Crystal & Space group & Case & Method & Remark & Result \\
\hline
GdCuOTe & P4/nmm & - & ML-DFT (r2SCAN) & - & electronic part of the relative permittivity (εel) 8.2 \\
AgCoS2 & P63/mmc & at 300 K & ML-DFT (r2SCAN) & - & lattice contribution to thermal conductivity in the isotopically pure limit 24.6 W/mK \\
pyroxene-type BiGaO3 (010)/monoclinic ZnWO4 (110) interface, fit 4 & - & - & ML-r²SCAN+rVV10 & this method failed a lab check & work of separation (WoS) 0.45 J m-2 \\
ZnBPO5 & P3121 & - & ML-hybrid DFT (HSE06) & - & electronic part of the relative permittivity (εel) 2.66 \\
melt-quenched amorphous HfSiLaAlOxNy (Hf:Si:La:Al = 58:17:15:10, O:N = 56:44) & - & - & ML-r²SCAN with HSE06's shift & a learned potential made the glass; this method failed a lab check & predicted Tauc band gap 3.67 eV \\
melt-quenched amorphous Ag41In16Se43 & - & - & ML-r²SCAN with HSE06's shift & a learned potential made the glass; this method failed a lab check & predicted Tauc band gap 1.05 eV \\
Hf-terminated HfB2 (0001) (aluminium diboride type) covered by W (110) & - & - & ML-r²SCAN+rVV10 & this method failed a lab check & interfacial cleavage energy 5.41 J m-2 \\
Ca3ZnNb2O9 & P21/c & - & ML-hybrid DFT (HSE06) & - & predicted band gap Eg 4.80 eV \\
LaHfScInAsS6 & C2 & - & ML-r²SCAN+rVV10 & - & average electron effective mass 0.76 m0 \\
In2GaSn & Fm-3m & - & ML-DFT (r2SCAN) & - & room-temperature resistivity 12.9 uOhm cm \\
Ba2Sr2Ni8V7MoO32 & P1 & - & ML-r²SCAN+U & - & shear modulus of elasticity 47.1 GPa \\
amorphous As20Ga9Te42Se29 & - & - & an ML model of a learned potential & - & ρ 5.06 g cm⁻³ \\